Rough figures, taken from calculations and perturbed at random

approximate HSE06 run on m-HfO2, Sn_{Hf}-La_{Hf} associate (remark: the host may rearrange around La_Hf–Sn_Hf(+1); the host may rearrange around La_Hf(+1)) finished: binding energy (La_{Hf}¹⁺ + Sn_{Hf}⁰ → (La_{Hf}–Sn_{Hf})¹⁺, positive means attraction) = 0.21 eV
approximate HSE06 run on hexagonal GeO2, V_{O}-V_{O} associate (remark: at or just beyond a band edge in HSE06) finished: (1-/2-) charge transition level above the VBM = 5.86 eV